Estimated by a model fitted to DFT

| Formula | Symmetry | Case | Method | Remark | Result |
|---|---|---|---|---|---|
| zinc-blende ZnSe | - | Si_Zn substitutional defect adjacent to an interstitial H atom | surrogate HSE06 | - | binding energy (positive if they attract) (Si_Zn(+2) + H_i(-1) → Si_Zn–H_i(+1)) 1.6 eV |
| AlN | - | interstitial K atom adjacent to an interstitial vanadium atom | estimated HSE06 hybrid DFT | shallow levels aren't counted | transition level above valence band (+1/0) 4.61 eV |
| alpha-quartz GeO2 | - | Ca_Ge-S_O complex | ML-predicted HSE06 | shallow levels aren't counted | ε(+1/0) − E_V 2.35 eV |
| monoclinic HfO2 | - | complex of Ti at a site normally held by Hf and one Cu atom in an interstitial position at nearest-neighbour separation | surrogate HSE06 | - | complex binding energy for total charge +2 0.39 eV |
| HfZrO4 | Pc | nearest-neighbour configuration of K occupying one Hf site and the Sc-on-Hf substitution, an ordered alloy | ML-HSE06 | - | binding energy (positive if they attract) (K_Hf(-1) + Sc_Hf(-1) → K_Hf–Sc_Hf(-2)) 0.29 eV |
| ZrO2 | P21/c | interstitial Cr atom carrying total charge 0, monoclinic | ML-HSE06 | - | kinetic barrier to long-range diffusion 2.42 eV |
| wurtzite GaN | - | Si on N's site next to interstitial Na | surrogate HSE06 | - | binding energy with pair and constituents neutral 2.49 eV |
| bixbyite In2O3 | - | N_O-Ti_In pair | ML-HSE06 | - | binding energy (positive if they attract) (Fermi level at mid-gap) -0.02 eV |
| rhombohedral LaAlO3 | R-3c | nearest-neighbour pair of a single C atom replacing Al and the Si_Al substitutional defect | ML-predicted HSE06 | shallow levels aren't counted | E(+3/+2) − E_VBM 0.36 eV |
| NiSi2 | - | Te_Si–V_Si pair, fluorite-type | surrogate r2SCAN | - | migration barrier 1.82 eV |
| bulk 2H-WSe2 | - | complex of the C interstitial and the W vacancy at nearest-neighbour separation | ML-predicted HSE06 | - | binding energy (positive if they attract) (v_W(-1) + C_i(+1) → v_W–C_i(0)) 3.14 eV |
| β-gallium oxide | C2/m | gallium-site zirconium next to interstitial vanadium | estimated HSE | - | E$_b$ for Fermi level in the middle of the gap (positive = bound) -0.8 eV |
| rutile TiO2 | - | first-neighbour pair formed by Zr substituting for Ti and S on the O sublattice | ML-HSE06 | - | binding energy, neutral complex from neutral partners -0.19 eV |
| cubic BN | - | Ge on B's site next to Y on B's site | ML-estimated HSE06 | shallow levels aren't counted | +2/+1 level, VBM-referenced 0.09 eV |
| α-Al2O3 | - | Na on Al's site next to interstitial Mn | surrogate HSE06 | - | charge-conserving binding energy for Na_Al(-2) + Mn_i(0) → Na_Al–Mn_i(-2) 0.4 eV |
| diamond-cubic Ge | - | nearest-neighbor pair of Mn in place of one Ge atom and a Be atom occupying a Ge site | ML-estimated HSE06 | - | energy lowering upon pairing, Be_Ge(-2) + Mn_Ge(+1) → Be_Ge–Mn_Ge(-1) 0.78 eV |